Machine-learning estimates, not calculations

monoclinic As2Se3 (010)/rhombohedral KTbS2 (10-14) stack by ML-r2SCAN+rVV10 -> work of separation 0.3 J/m²
antifluorite Ir2P (110)/β-Mn-type Mo3Al2C (110) stack by ML-r2SCAN+rVV10 -> work of separation 4.26 J/m²
cubic LaH2 (110)/rhombohedral LaCuO3 (01-12) stack by ML-r2SCAN+rVV10 -> work of separation 4.7 J/m²
rhombohedral Bi (0001)/tetragonal Zr5Te4 (110) stack by ML-r2SCAN+rVV10 -> work of separation 0.52 J/m²
tetragonal PdHg (101)/hexagonal MoN (10-11) stack by ML-r2SCAN+rVV10 -> work of separation 2.29 J/m²
trigonal CaI2 (0001)/trigonal Pd3P2S8 (0001) stack by ML-r2SCAN+rVV10 -> work of separation 0.11 J/m²
TiO2 (112) (I4_1/amd)/tetragonal Ba3SiO5 (110) stack by ML-r2SCAN+rVV10 -> work of separation 1.5 J/m²
cubic Cu3Au (111)/orthorhombic SrCO3 (001) stack by ML-r2SCAN+rVV10 (remark: this method failed a lab check: work of separation) -> work of separation 0.44 J/m²
cubic ZrRu (100)/Ruddlesden-Popper Ba2ZrS4 (001) stack by ML-r2SCAN+rVV10 (remark: this method failed a lab check: work of separation) -> work of separation 1.9 J/m²
R-3m CsICl2(12-32) on P63/mmc SrCuAs(10-10) by ML-r2SCAN+rVV10 -> work of separation 1.32 J/m²
hexagonal Ti2InN (0001)/bcc K (111) stack by ML-r2SCAN+rVV10 -> work of separation 1.08 J/m²
orthorhombic Sr3P4 (100)/cubic CdS (110) stack by ML-r2SCAN+rVV10 -> work of separation 0.8 J/m²
tetragonal CuAl2 (211)/hexagonal Tc (0001) stack by ML-r2SCAN+rVV10 -> work of separation 4.12 J/m²
bcc K (111)/L10 NbIr (101) stack by ML-r2SCAN+rVV10 -> work of separation 1.11 J/m²
Pbcn V2C(110) on Pnma Ca2Si(001) by ML-r2SCAN+rVV10 (remark: this method failed a lab check: work of separation) -> work of separation 2.42 J/m²
M'-GdTaO4 (001)/cubic BN (110) stack by ML-r2SCAN+rVV10 -> work of separation 1.43 J/m²
Fdd2 Au2O3(110) on Pnma LaFeO3(110) by ML-r2SCAN+rVV10 -> work of separation 1.63 J/m²
antiperovskite Ti3AlC (110)/MAX-phase Ti2AlN (0001) stack by ML-r2SCAN+rVV10 -> work of separation 4.32 J/m²
cubic antiperovskite Ca3PN (110)/skutterudite IrSb3 (110) stack by ML-r2SCAN+rVV10 -> work of separation 1.67 J/m²
trigonal HfS2 (0001)/cubic ZnSe2 (100) stack by ML-r2SCAN+rVV10 -> work of separation 0.27 J/m²
L12 HfIr3 (111)/rhombohedral GaF3 (0001) stack by ML-r2SCAN+rVV10 (remark: this method failed a lab check: work of separation) -> work of separation 2.36 J/m²
δ-Ni2Si (001)/tetragonal MnAl (001) stack by ML-r2SCAN+rVV10 -> work of separation 4.11 J/m²
Hf(0001) on O-ended PtCoO2(0001) (delafossite structure) by ML-r2SCAN+rVV10 (remark: this method has passed no lab check, and failed one on pairs that react) -> work of separation 5.91 J/m²
P63/mmc Hf(10-11) on Pa-3 CuS2(110) by ML-r2SCAN+rVV10 -> work of separation 5.35 J/m²